Formula & Symmetry & System & Functional & Remark & Result \\
\hline
orthorhombic bismuth antimonide (BiSb) & No. 29 & - & ML-OFR2 & - & formation energy 0.03 eV per atom \\
rhombohedral Nb$_6$Tc$_7$Al(21$\bar{3}$0) surface & No. 148 & - & ML-r2SCAN & - & work function 4.16 eV \\
monoclinic CsKVS$_3$ & No. 11 & - & ML-HSE06 & - & estimated band gap 2.06 eV \\
Y2Pd3Zn5 & Cmc21 & - & ML-r2SCAN & - & plasma frequency 3.71 eV \\
tetragonal Y$_2$Sc$_3$Al$_{15}$ & No. 107 & - & ML-r2SCAN & - & estimated band gap 0.00 eV \\
interface of Al$_{0.375}$In$_{0.625}$P with Ge$_{0.125}$Si$_{0.875}$ on GaAs(001) & - & - & ML-HSE06 with spin–orbit coupling & this method failed a lab check & hole barrier from the first layer into the second -0.52 eV \\
tetragonal Ni$_2$Rh$_9$Pt & No. 123 & - & ML-r2SCAN & - & bulk modulus 260 GPa \\
VCoAg & P-62m & (11-21) surface & ML-PBEsol & - & surface energy 1.82 J/m² \\
monoclinic HfTiO$_2$S$_2$ & No. 4 & - & ML-r²SCAN+rVV10 & - & formation energy -2.64 eV per atom \\
cubic calcium fluoride (111)/monoclinic Cu$_2$SiS$_3$(010) stack & - & - & ML-r²SCAN+rVV10 & this method failed a lab check & work of separation 0.77 J/m² \\
amorphous Hf44La37Te19 oxide & - & - & ML-r²SCAN with HSE06's shift & a learned potential made the glass; this method failed a lab check & estimated Tauc gap 4.16 eV \\
rhombohedral ordered Cs$_{0.375}$K$_{0.625}$Cl & No. 166 & - & ML-r²SCAN+rVV10 & - & electron effective mass 0.43 electron masses \\
rhombohedral CuSnAsS & No. 160 & - & ML-r2SCAN & - & phonon-limited resistivity at 300 K 64 μΩ cm \\
ZrNi$_2$Ga in contact with zinc selenide (001) & - & - & ML-r2SCAN & - & interface energy 0.00 J/m² \\
amorphous As$_{0.56}$Te$_{0.34}$In$_{0.1}$ & - & - & ML-r²SCAN+rVV10 & a learned potential made the glass & density 5.36 g/cm³ \\
Li3Y12Al2Zn17Cu6 & Pmmn & (001) surface & ML-r2SCAN & - & surface energy 1.08 J/m² \\
zinc tungstate (010) covered by Pt$_3$Sn(111) & - & - & ML-r²SCAN+rVV10 with HSE06 band edges & - & electron barrier 0.99 eV \\
monoclinic Fe$_2$Ge$_3$O$_8$(001) surface & No. 12 & - & ML-RPBE & - & adsorption energy of CO by RPBE -0.58 eV \\
orthorhombic La$_4$IrSn$_3$ & No. 25 & - & ML-r2SCAN & - & formation energy -0.83 eV per atom \\
CsTa3N6 & C2/c & - & ML-HSE06 & - & estimated band gap 2.30 eV \\
orthorhombic lithium triborate (210) on an orthorhombic BaCu$_2$S$_2$(001) substrate & - & - & ML-r²SCAN+rVV10 with HSE06 band edges & - & valence offset (film less substrate) -4.24 eV \\
tetragonal NaCaPd$_8$Al$_2$(101) surface & No. 129 & - & ML-r2SCAN & - & work function 3.82 eV \\
1L WSSe (Se side down) supported on rhodium(111) & - & - & ML-r²SCAN+rVV10 with HSE06 band edges & this method failed a lab check & electron barrier 1.14 eV \\
amorphous Si$_{0.43}$Ta$_{0.28}$W$_{0.18}$Sn$_{0.11}$O$_{2.32}$ & - & - & ML-r²SCAN+rVV10 & a learned potential made the glass & formation energy -2.67 eV/atom \\
amorphous Se$_{0.38}$Te$_{0.34}$Ni$_{0.28}$ & - & - & ML-r²SCAN+rVV10 & a learned potential made the glass & density 5.48 g/cm³ \\
Na on H-terminated diamond(001) & - & - & ML-r²SCAN with HSE06 band edges & this method failed a lab check & electron barrier 4.03 eV \\
monoclinic RbCo$_2$P$_6$O$_{18}$ & No. 12 & - & ML-r²SCAN+U & - & plasma frequency 0.45 eV \\
ScNi$_2$ in contact with zinc oxide (10$\bar{1}$0) & - & - & ML-r2SCAN & - & interface energy -1.89 J/m² \\
interface of gallium arsenide with Ga$_{0.9375}$In$_{0.0625}$As on GaAs$_{0.8125}$P$_{0.1875}$(001) & - & - & ML-HSE06 with spin–orbit coupling & this method failed a lab check & electron barrier from the first layer into the second -0.09 eV \\
tetragonal KNbSi$_2$O$_7$ & No. 100 & - & ML-r²SCANh & - & electronic permittivity 2.88 \\
LaS on Si(111) & - & - & ML-r²SCAN with HSE06 band edges & this method failed a lab check & electron barrier 0.58 eV \\
cubic Sr$_2$ZrRuO$_6$ & No. 225 & - & ML-r2SCAN & - & estimated band gap 0.00 eV \\